Estimates for ideal, clean interfaces

[ML-r2SCAN+rVV10] P63/m Ti3Se4(10-10) on R3m NiS(02-21): work of separation = 1.8 J/m2
[ML-r2SCAN+rVV10] PrCd(110)/tetragonal MoO2(101) interface: work of separation = 2.6 J/m2
[ML-r2SCAN+rVV10] CuTe(001)/GaSb(100) interface (remark: this method failed a lab check: work of separation): work of separation = 0.3 J/m2
[ML-r2SCAN+rVV10] AlB2-type YSi2(11-20)/Ti5Al2C3(0001) interface: work of separation = 3.1 J/m2
[ML-r2SCAN+rVV10] bixbyite-type In2O3(110) with a Cu(001) overlayer (remark: this method failed a lab check: a work of adhesion's change between two substrates): work of separation = 1.7 J/m2
[ML-r2SCAN+rVV10] Nb5Te4(100)/K2S(110) interface (remark: this method failed a lab check: work of separation): work of separation = 0.2 J/m2
[ML-r2SCAN+rVV10] NbGa3(001)/Zr(10-10) interface: work of separation = 3.5 J/m2
[ML-r2SCAN+rVV10] fcc Co(111)/WB2(0001) interface: work of separation = 5.4 J/m2